Properties predicted by machine learning:

ML-r2SCAN+rVV10 predicts that C<sub>2</sub>H<sub>9</sub>N<sub>4</sub>NaO<sub>3</sub>Se (P-1, triclinic) has an elastic constant (C11) of 30 GPa.
ML-r²SCAN predicts that BaRh2GeP (I4mm) has an elastic constant (C11) of 173 GPa.
ML-r²SCAN predicts that Cu3Sb14Mo3Pt12 (P3121) has an elastic constant (C11) of 208 GPa.
ML-r2SCAN+rVV10 predicts that BiSb2 (Cm) has an elastic constant (C11) of 76 GPa.
ML-r²SCAN predicts that BaPd<sub>2</sub>Y<sub>2</sub> (Cmcm, orthorhombic) has an elastic constant (C11) of 68 GPa.
ML-r²SCAN gives Cs3SiH7 (P4/mbm) an elastic constant (C11) of 28 GPa.
ML-r²SCAN gives Y<sub>3</sub>Nb<sub>3</sub>Bi<sub>2</sub> (R32, rhombohedral) an elastic constant (C11) of 127 GPa.
ML-r²SCAN predicts that YOsSb (P-62m, hexagonal) has an elastic constant (C11) of 227 GPa.